Estimates, from a fitted model

# ML-estimated high-frequency dielectric constant; ML-estimated bulk modulus [gigapascals]
Al₀.₅₆In₀.₀₀₆C₀.₀₂₄Ga₀.₄₁N: 4.47 200
CBi₁₂O₂₀: 5.7 65
potassium gallium disulfide: 4.07 31
CoMnNd₂O₆: 5.6 170
BeSiSb₂: 11.6 66
Rb₀.₀₅Cs₀.₉₅Cl: 2.59 18
Ru₀.₄Ni₀.₆S₁.₉₆: 13.4 110
MnBi₀.₁₅Sb₁.₈₅Te₄: 30.1 30
aluminium monosulfide: 5.9 32
Cd2N6: 3.76 39
Al₀.₆₄B₀.₁₈₄Au₀.₁₃C₀.₀₄₆N (No. 186): 4.56 170
ScMnAsO: 9.0 80
Ir₂MnSe₄: 13.3 90
Yb₂CdO₄ (No. 227): 3.84 140
V₁.₆P₀.₄O₅: 4.57 66
SiPbBr₄Cl₄: 3.61 10
Cu₂Te₃As₂O₁₆: 3.48 55
Sr₀.₉₄Ba₀.₀₆LaGaO₄: 4.06 130
Y₂Mg₀.₁Zn₀.₉MnO₆: 4.84 180
Ho₁.₂Er₀.₈O₃: 3.60 150
TaAgSe₃: 16.3 80
MgSn0.6Si0.4P2: 7.9 70
V₂KO₅: 4.07 38
Cd0.9Zn0.1As2: 11.1 46